Predictions of a model fitted to DFT for possibly hypothetical materials

a-C-H (36 at.% H, balance C, mass density 2.084 g cm⁻³) by ML-r2SCAN+rVV10 (remark: a learned potential made the glass) -> formation energy 0.2 eV per atom
C8H14Br2N2O2 [No. 14] by ML-r2SCAN+rVV10 (remark: without LO-TO splitting) -> highest phonon wavenumber at q = 0 (without LO–TO splitting) 3459 1/cm
ordered Ti0.75Zr0.25C [No. 65], Zr and Ti on each other's sites, charge: 0 by ML-r²SCAN -> formation energy of a close antisite pair 0.1 eV
PtCoO2(0001) (R-3m) on top of WS2(0001) (P63/mmc) by ML-r2SCAN+rVV10 (remark: this method failed a lab check) -> work of separation W_sep 2.2 J/m^2
SrAlCo3O7 [Pmn21] by ML-r²SCAN -> clamped-ion dielectric permittivity ε(∞) 5.4
GeMo2N4 [No. 62] by ML-PBEsol -> resistivity ρ at 300 K 48 μΩ·cm
two-layer AcCuP2Se6 by ML-r2SCAN+rVV10 (remark: this method failed a lab check) -> ideal work of separation 0.27 J/m^2
amorphous magnesium silicon oxynitride (Si/(Mg+Si) = 0.45, N/(N+O) = 0.34) by ML-r²SCAN (remark: a learned potential made the glass) -> formation energy -2.3 eV per atom